crystal; symmetry; system; theory; result
GaMoF6; R-3; (02-21) surface; ML-r²SCAN+U; predicted surface electronic gap 2.7 eV
Al2Se2S; C2/m; -; ML-r²SCAN+rVV10; dE_g/dP -76 meV/GPa
ThGd4S8; Pnma; -; ML-DFT-HSE06; volume 23 Å^3/atom
Mn2BeRhPb2F14; P4/mmm; -; ML-DFT-r2SCAN; elastic stiffness C11 103 GPa